Zn₃GaAlS₆ (R3) was studied in ML-r2SCAN, where its c-axis hole mass mh,c equals 1.7 m₀.

LiCa₃RuO₆ (R3̄c) was studied in ML-r2SCAN+U, where its c-axis hole mass mh,c equals 7 m₀.

Within ML-r2SCAN+U, ZnGa₂VO₆ (P1̄) is found to have a c-axis hole mass mh,c of 7 m₀.

Ba₄RuMn₂O₁₀ (Cmc2₁) was studied in ML-r2SCAN, where its c-axis hole mass mh,c equals 13 m₀.

C₁₉H₁₆BrP (C2) was studied in ML-r2SCAN+rVV10, where its c-axis hole mass mh,c equals 6 m₀.

H₃₄W₄C₂₅S₂O₁₂ (P1) was studied in ML-r2SCAN+rVV10, where its c-axis hole mass mh,c equals 10 m₀.

LiLu₂AsSe₂ (I4̄m2) was studied in ML-r2SCAN+rVV10, where its c-axis hole mass mh,c equals 0.7 m₀.

Within ML-r2SCAN+rVV10, PuNCl (P4/nmm) is found to have a c-axis hole mass mh,c of 9 m₀.

BaSr₄S₅ (I4/mmm) was studied in ML-r2SCAN+rVV10, where its c-axis hole mass mh,c equals 1.7 m₀.

Ra₂V₂O₇ (Cmc2₁) was studied in ML-r2SCAN, where its c-axis hole mass mh,c equals 8 m₀.

potassium permanganate (KMnO₄) (Pnma) was studied in ML-r2SCAN, where its c-axis hole mass mh,c equals 12 m₀.

Fr₂ZrCl₅F (Cc) was studied in ML-r2SCAN+rVV10, where its c-axis hole mass mh,c equals 4 m₀.

Within ML-r2SCAN, Tl₃Re₂OBr₁₀ (I4/mmm) is found to have a c-axis hole mass mh,c of 3 m₀.

Sn₃H₆O₂ (Pnma) was studied in ML-r2SCAN+rVV10, where its c-axis hole mass mh,c equals 1.6 m₀.

Ca2MnNb2O8 (C2/c) was studied in ML-r2SCAN+U, where its c-axis hole mass mh,c equals 10 m₀.

Within ML-r2SCAN, Ag₆CuF₈ (C2/m) is found to have a c-axis hole mass mh,c of 5 m₀.

In₃Al₁₃S₂₁ (Cm) was studied in ML-r2SCAN, where its c-axis hole mass mh,c equals 5 m₀.

Within ML-r2SCAN, RbLu(SeO3)2 (P63mc) is found to have a c-axis hole mass mh,c of 1.9 m₀.

Within ML-r2SCAN, BaGeMoO₆ (P312) is found to have a c-axis hole mass mh,c of 2.2 m₀.

Within ML-r2SCAN, Zr(TeO₃)₂ (P2₁/c) is found to have a c-axis hole mass mh,c of 2.4 m₀.

Li8TiO6 (R-3) was studied in ML-r2SCAN+U, where its c-axis hole mass mh,c equals 2.7 m₀.

BaCu₂SiTe₄ (P3₁21) was studied in ML-r2SCAN, where its c-axis hole mass mh,c equals 0.5 m₀.

Within ML-r2SCAN, Lu₁₂Te₂S₃O₂₁ (P1) is found to have a c-axis hole mass mh,c of 6 m₀.

Within ML-r2SCAN+rVV10, Cs₃H₂Br (P3̄m1) is found to have a c-axis hole mass mh,c of 3 m₀.

CsCaInS3 (Cmcm) was studied in ML-r2SCAN, where its c-axis hole mass mh,c equals 2.3 m₀.

Within ML-r2SCAN, BeCN₂ (I4̄m2) is found to have a c-axis hole mass mh,c of 1.3 m₀.

K₅Hg₂I₄Cl₅ (I4/mcm) was studied in ML-r2SCAN+rVV10, where its c-axis hole mass mh,c equals 3.0 m₀.

IrSeSBr₆Cl₆ (Fdd2) was studied in ML-r2SCAN+rVV10, where its c-axis hole mass mh,c equals 6 m₀.

Within ML-r2SCAN+rVV10, CrHgOsI₈ (C2/m) is found to have a c-axis hole mass mh,c of 1.7 m₀.

Within ML-r2SCAN, NaPtF₅ (C2/c) is found to have a c-axis hole mass mh,c of 1.4 m₀.

Within ML-r2SCAN+rVV10, Cs2TeBr4Cl2 (I4/mmm) is found to have a c-axis hole mass mh,c of 1.4 m₀.

Ba(BBr4)Cl (Pmn21) was studied in ML-r2SCAN, where its c-axis hole mass mh,c equals 4 m₀.